# room-temperature ML-estimated highest phonon frequency for SrSnF4
value = '440 cm⁻¹'
Just to confirm, the room-temperature ML-estimated highest phonon frequency of aluminum monosulfide (AlS) is 610 cm⁻¹.